compound & theory & remark & result \\
\hline
β-(Al$_{0.375}$Ga$_{0.625}$)$_2$O$_3$–β-AlGaO$_3$ heterointerface, strained to β-In$_{0.25}$Ga$_{1.75}$O$_3$ ($\bar{2}$01) & an ML model of a dielectric-dependent hybrid+SOC & this method failed a lab check & VBO (β-Al$_{0.75}$Ga$_{1.25}$O$_3$ − β-AlGaO$_3$) 0.07 eV \\
β-(Al$_{0.75}$Ga$_{0.25}$)$_2$O$_3$–β-(Al$_{0.625}$Ga$_{0.375}$)$_2$O$_3$ heterointerface, strained to β-Al$_{0.25}$Ga$_{1.75}$O$_3$ ($\bar{2}$01) & an ML model of a dielectric-dependent hybrid+SOC & this method failed a lab check & VBO (β-Al$_{1.5}$Ga$_{0.5}$O$_3$ − β-Al$_{1.25}$Ga$_{0.75}$O$_3$) -0.08 eV \\